Surrogate-model predictions

Task: estimate the ML-estimated HSE06 result for the Ca_Hf-Re_Hf pair in monoclinic HfO2 [P21/c].
Answer: binding energy of the -3 complex -0.28 eV